Estimated by a model fitted to DFT

Compound & Method & Work per unit area to separate the interface into two free surfaces [J m-2] \\
\hline
Cmcm La3TaO7(110) on P63/mmc BaAgP(0001) & estimated r²SCAN+rVV10 & 1.9 \\